Estimated by a model fitted to DFT

HfO2, Co_i(+2), polar orthorhombic
functional: ML-estimated HSE06
long-range migration barrier: 2.89 eV